All results below come from a machine-learned surrogate that estimates what the named method would give; none is a calculation or measurement. Some random noise has been added.

The separation energy per unit area (after relaxation, impurity kept on the side that minimizes the energy) obtained with ML-r2SCAN for a layer of copper(001) on a substrate of nickel monosilicide (011) with 1.2e15 zirconium atoms per square centimetre sandwiched between them (remark: not checked against measurements) is 3.1 J/m^2.
Density functional theory with ML-r2SCAN puts the relaxed film-substrate work of separation for lanthanum scandate (100) covered first with 13.1 atoms/nm² of boron and then with aluminum(001) (remark: not checked against measurements) at about 1.5 J/m^2.
Method: ML-r2SCAN+rVV10; property: work of separation after relaxation; structure: iridium oxide (110) covered first with chlorine at 0.40 monolayer coverage and then with ruthenium aluminide (110) (remark: this method has passed no lab check, and failed one on pairs that react); value: 0.65 J/m^2.
Note on Al3Sc(111) on tantalum hemicarbide (0001) with 2/3 ML of nitrogen trapped beneath the film (remark: this method has passed no lab check, and failed one on pairs that react): work of adhesion (energy per area to part the interface into relaxed surfaces, leaving the impurity where the energy is lower) with ML-r2SCAN+rVV10 is 2.4 J/m^2.
This section concerns osmium(0001) on PtCoO2(01-12) with 13.0 atoms of sulfur per square nanometre trapped beneath the film (remark: this method has passed no lab check, and failed one on pairs that react), whose relaxed separation energy per unit area in ML-r2SCAN+rVV10 is about 0.53 J/m^2.
In this work, the relaxed separation work for tantalum(110)/corundum-structured alumina(11-20) with 7.0 atoms of carbon per square nanometre between film and substrate (remark: not checked against measurements) at the ML-r2SCAN level is 0.9 J/m^2.
For reference, the ML-r2SCAN relaxed work of separation (impurity left on the energetically preferred surface) for a layer of lead(111) on a substrate of hafnium germanate (112) with 8.5 atoms of oxygen per square nanometre sandwiched between them (remark: not checked against measurements) is 0.6 J/m^2.
The ML-r2SCAN+rVV10 data give the relaxed work of adhesion for bismuth(0001) bonded to W-terminated tungsten carbide (0001) with 1.0e15 chlorine atoms per square centimetre in between (remark: this method has passed no lab check, and failed one on pairs that react) as about 0.6 J/m^2.
System: the niobium(110)/PtCoO2(01-12) interface with oxygen impurities at 9.4e14 cm⁻² (remark: not checked against measurements); functional: ML-r2SCAN; work of separation (relaxed, with the impurity staying on whichever surface gives the lower energy): about 1.6 J/m^2.
As for Pt3Sn(111) on magnesium fluoride (101) with hydrogen at 13.8 atoms per nm² where the two meet (remark: this method failed a lab check: a work of adhesion's change between two substrates), the interfacial work of separation (both surfaces relaxed, impurity retained by the one that binds it more strongly) with ML-r2SCAN+rVV10 comes out at 0.3 J/m^2.
The relaxed separation energy per unit area obtained with ML-r2SCAN+rVV10 for a film of palladium(001) on TaN-terminated tungsten carbide-structured tantalum nitride (10-11) with 1.0e15 chlorine atoms per square centimetre at the interface (remark: this method has passed no lab check, and failed one on pairs that react) is about 0.85 J/m^2.
Method: ML-r2SCAN+rVV10; property: relaxed work of separation; structure: lead(001) on TiO2-terminated strontium titanate (001) with oxygen at a coverage of 3/4 ML where the two meet (remark: this method failed a lab check: a work of adhesion's change between two substrates); value: about 1.19 J/m^2.
Estimated relaxed separation work for the rhodium(001)/4H-structured silicon carbide (10-10) stack with oxygen at an areal density of 8.6 nm^-2 between the layers (remark: not checked against measurements) (ML-r2SCAN): 2.1 J/m^2.
Evaluating the interfacial work of separation for titanium nitride (001) on tungsten carbide-structured tantalum nitride (10-10) with nitrogen at a dose of 1.4e15 cm^-2 between them (remark: not checked against measurements) with ML-r2SCAN gives 0.1 J/m^2.
For AgMg(110) on molybdenum diboride (10-14) with carbon at 0.33 monolayer coverage between them (remark: not checked against measurements), the ML-r2SCAN work of separation is 1.84 J/m^2.
In this work, the impurity-modified work of separation for the titanium nitride (001)/Al-terminated Ti2AlC(0001) interface with hydrogen impurities at 6.2e14 cm⁻² (remark: this method has passed no lab check, and failed one on pairs that react) at the ML-r2SCAN+rVV10 level is about 1.08 J/m^2.
